# Properties predicted by machine learning for real and hypothetical materials (not simulated directly)

Crystal & Symmetry & Functional & Result \\
\hline
Rb$_{2}$CeSb$_{2}$S$_{6}$ & I$\bar{4}$ & ML-r2SCAN+rVV10 & hole mass 2.09 m_e \\
K2Ge3Cl8 & C2/m & ML-r2SCAN+rVV10 & hole mass 5.5 m_e \\
Y$_{2}$Te$_{3}$ & Fddd & ML-r2SCAN, averaged at 300 K, over all directions & direction-averaged hole mass 0.49 m_e \\
Se8H4O6U & P-4 & ML-r2SCAN+rVV10 & hole mass 7.5 m_e \\
BaGaAlSe$_{4}$ & Pc & ML-DFT (r2SCAN) & hole mass 1.06 m_e \\
Na2UO4 & Pccn & ML-DFT (r2SCAN) & hole mass 3.3 m_e \\
triclinic Ba4CeMn3Co2O13 & P1 & ML-r2SCAN+U & hole mass 3.01 m_e \\
TaVO5 & P21/c & ML-DFT (r2SCAN) & hole mass 3.7 m_e \\
Sr$_{3}$CaH$_{4}$Se$_{4}$I$_{4}$ & P1 & ML-r2SCAN+rVV10 & hole mass 1.96 m_e \\
LiSrPrTeO$_{6}$ & Cm & ML-r2SCAN+rVV10 & hole mass 3.23 m_e \\
EuIn(BO3)2 & R-3 & ML-DFT (r2SCAN) & hole mass 3.15 m_e \\
HfTi$_{2}$Ag$_{12}$O$_{12}$ & Pca2$_{1}$ & ML-r2SCAN+rVV10 & hole mass 3.7 m_e \\
BaCa3Sn2O8 & Pm & ML-DFT (r2SCAN) & hole mass 3.5 m_e \\
Na$_{2}$SnO$_{3}$ & P2/c & ML-DFT (r2SCAN) & hole mass 6.6 m_e \\
MoP$_{2}$O$_{7}$ & Pa$\bar{3}$ & ML-r2SCAN+U & hole mass 8.1 m_e \\
Tl$_{4}$Pb$_{5}$O$_{12}$ & C2/c & ML-DFT (r2SCAN) & hole mass 2.57 m_e \\
K2Sr3I8 & C2/m & ML-r2SCAN+rVV10 & hole mass 4.8 m_e \\
Ca$_{2}$AcGaPN$_{5}$ & Pmn2$_{1}$ & ML-DFT (r2SCAN) & hole mass 1.22 m_e \\
LaGe2O4Br & P4/mmm & ML-DFT (r2SCAN) & hole mass 0.99 m_e \\
Sr$_{4}$Mn$_{3}$O$_{10}$ & Cmce & ML-r2SCAN+U & hole mass 10.9 m_e \\
Gd2Zr2O7 & Cc & ML-DFT (r2SCAN) & hole mass 5.0 m_e \\
FrNaPbF$_{6}$ & P312 & ML-DFT (r2SCAN) & hole mass 18.0 m_e \\
YAl$_{3}$S$_{6}$ & P2$_{1}$/m & ML-DFT (r2SCAN) & hole mass 1.07 m_e \\
NH4B3H8 & P-3m1 & ML-r2SCAN+rVV10 & hole mass 3.03 m_e \\